formula	symmetry	case	functional	remark	result
SiSb12O20	I23	-	ML-DFT-r2SCAN	without LO-TO splitting	highest zone-center phonon frequency 834 cm-1
Ca2RhFe3	P63/m, #176	-	ML-DFT-r2SCAN	-	plasma frequency 2.34 eV
amorphous Si83W17 oxynitride with 43% N	-	-	ML-DFT-r2SCAN	a learned potential made the glass	static dielectric constant 7.26
Hg in the Ag matrix (T = 600 K)	-	-	ML-DFT-r2SCAN	-	free energy of segregation to grain boundaries -0.13 eV
MoS2 monolayer contacted by Zr(10-10)	-	-	ML-r2SCAN+rVV10	-	unrelaxed work of separation 3.11 J/m²
MgSn3O4	P-62c, #190	-	ML-G0W0 with spin-orbit coupling	-	predicted band gap 2.56 eV
Hf2SnO6	P42/mnm, #136	-	ML-DFT-r2SCAN	-	electronic permittivity by r2SCAN 4.23
Tl5AmS4(201) surface	C2/m, #12	-	ML-r2SCAN+rVV10	-	surface energy 0.31 J/m2
NbNiGe2	P4/nmm	-	ML-DFT-r2SCAN	-	plasma frequency 2.94 eV
CuZn(110) coating on MoO2(−101)	-	-	ML-r2SCAN+rVV10	this method failed a lab check	work of separation 0.92 J/m²
Rh(001) on ZrO2(001) (baddeleyite structure)	-	-	ML-r2SCAN+rVV10 with HSE06 band edges	-	electron barrier 1.76 eV
Ca6Co3LaO12	C2	-	ML-DFT-HSE06	-	electronic permittivity 4.44
melt-quenched amorphous P0.96Mg0.04O2.44	-	-	ML-r2SCAN+rVV10	a learned potential made the glass	density 2.56 g/cm³
Zn(0001) on Ca-ended CaTiO3(010) (orthorhombic perovskite structure)	-	-	ML-r2SCAN+rVV10	this method failed a lab check	work of separation 0.77 J/m²
AgZnGaSe3(101) surface	C2221, #20	-	ML-r2SCAN+rVV10	-	surface energy 0.50 J/m2
Sc4Mg3Bi	C2/m	(11-1) surface	ML-RPBE	-	adsorption energy of H by RPBE -0.85 eV
FeSi4P4	P1	-	ML-r2SCAN+rVV10	without LO-TO splitting	highest zone-center phonon frequency 531 cm-1
Be3Ga2GeSe4	C2, #5	-	ML-TASK	-	predicted band gap 2.38 eV
h-BN monolayer contacted by Fe(110)	-	-	ML-r2SCAN+rVV10 with HSE06 band edges	this method failed a lab check	electron barrier 2.20 eV
SrLaAuS3	Cmcm, #63	V_Sr	ML-r2SCAN+rVV10 with HSE06 band edges	further charges may be stable	transition level above valence band (0/-1) 0.29 eV
Hf2S	Pnnm	(100) surface	ML-DFT-r2SCAN	-	surface energy 1.35 J/m2
Ga3Ag2O4F23	P21/c, #14	-	ML-DFT-HSE06	-	predicted band gap 2.66 eV
L21 YPd2In	-	neutral V_Y, Y-rich	ML-DFT-r2SCAN	-	formation energy 2.83 eV
SrCaSn2O6	Pmc21, #26	at 300 K	ML-DFT-r2SCAN	-	isotopically pure lattice thermal conductivity 4.8 W/(m K)